Calculated results with some random noise added

{"compound": "monoclinic ZrO2", "space_group": "P21/c", "system": "La_Zr-Mg_Zr pair", "method": "approximate HSE06", "remark": "the host may rearrange around La_Zr–Mg_Zr(+1); a lower state of La_Zr–Mg_Zr(+1) may be missing; the host may rearrange around Mg_Zr(+1)", "binding energy for La_Zr(0) + Mg_Zr(+1) → La_Zr–Mg_Zr(+1) [eV]": 1.12}
{"compound": "wurtzite GaN", "system": "Mn substituting for Ga beside a Li_Ga substitution", "method": "approximate HSE06", "complex binding energy for total charge -3 [eV]": -1.21}